Formula; Symmetry; Functional; Valence spin splitting [meV]
monoclinic Ta2Sr2K2Cs3O8F3; C2/m; ML-r²SCAN with spin–orbit coupling; 0.0
C7H6ClNS; P-1; ML-r²SCAN with spin–orbit coupling; 0.0